Surrogate-model predictions

| compound | system | method | result |
|---|---|---|---|
| baddeleyite-type HfO2 | complex of Ba at a Hf site and an extra, interstitial O atom | ML-estimated HSE06 | complex binding energy, Ba_Hf(0) + O_i(0) → Ba_Hf–O_i(0) 1.6 eV |
| SiC | Nb_C-V_C pair in charge state +4, 3C | ML-HSE06 | long-range migration barrier 5.9 eV |
| theta-Al2O3 | nearest-neighbor pair of Ti on the Al site and Te on the O site | ML-predicted HSE06 | binding energy for Te_O(+2) + Ti_Al(+1) → Te_O–Ti_Al(+3) -0.48 eV |
| wurtzite AlN | Br at a N site paired with a Na interstitial | ML-estimated HSE06 | pair binding energy for a Fermi level at the conduction band's bottom 0.96 eV |